Estimated by a model fitted to DFT

We ran surrogate r²SCAN+rVV10 on orthorhombic Nb5B6 (010) on a MoSi2-type TaNi2 (110) substrate and found that its work of separation is 4.61 J/m². We ran surrogate r²SCAN+rVV10 on Fm-3m Ag(100) on Pm-3m RuAl(110) and found that its work of separation is 2.86 J/m². When monoclinic TaTe2 (20-1) on a tetragonal FeNi (100) substrate is calculated with surrogate r²SCAN+rVV10, the work of separation is 1.44 J/m². When Fe (110) in contact with tetragonal zirconia-type ZrO2 (101) is calculated with surrogate r²SCAN+rVV10 (remark: this method failed a lab check: a work of adhesion's change between two substrates), the work of separation is 1.78 J/m². We ran surrogate r²SCAN+rVV10 on hexagonal TiSe (10-10) on a cubic MgPd (100) substrate and found that its work of separation is 1.73 J/m². When hexagonal PtSb (10-10) on a hexagonal LaZn5 (11-21) substrate is calculated with surrogate r²SCAN+rVV10, the work of separation is 1.75 J/m². When Ir(001) on RuB2(210) (ruthenium diboride structure) is calculated with surrogate r²SCAN+rVV10 (remark: this method has passed no lab check, and failed one on pairs that react), the work of separation is 4.6 J/m². When hexagonal MgB2 (10-11) on a rhombohedral PdCoO2 (01-12) substrate is calculated with surrogate r²SCAN+rVV10, the work of separation is 2.46 J/m². When Ca (111) in contact with Re-terminated ReB2 (0001) is calculated with surrogate r²SCAN+rVV10 (remark: this method has passed no lab check, and failed one on pairs that react), the work of separation is 2.42 J/m². We ran surrogate r²SCAN+rVV10 on Pm-3m CuAu3(111) on P4/mmm BaNb7O9(001) and found that its work of separation is 1.21 J/m². We ran surrogate r²SCAN+rVV10 on Fd-3m ScNi2(111) on P-3m1 MgCl2(0001) (remark: this method failed a lab check: work of separation) and found that its work of separation is 0.49 J/m². When ferroelectric orthorhombic HfO2 (210) on a cubic ZnGa2O4 (111) substrate is calculated with surrogate r²SCAN+rVV10, the work of separation is 2.31 J/m².